Output of a DFT surrogate for known or invented materials

monoclinic BaBiCs (space group P21), temperature: 300 by ML-r2SCAN+rVV10 → mean lattice thermal conductivity with one isotope of each element at 300 K by the Boltzmann equation in r2SCAN 0.43 W/(m K)
GaAs0.125Sb0.875/Al0.25Ga0.75As0.125Sb0.875 on AlAs0.25Sb0.75(001) by ML-HSE06 + SOC (remark: this method failed a lab check) → electron barrier from the first layer into the second 0.23 eV